# Properties predicted by machine learning (not simulated directly)

formula; functional; remark; ρ [g/cm³]
amorphous Al22.7Ba11.8Hf7.7Si3.2O28.4N26.2; ML-r2SCAN+rVV10; a learned potential made the glass; 5.06
amorphous Si35.6Al7.8O4N52.6; ML-r2SCAN+rVV10; a learned potential made the glass; 3.04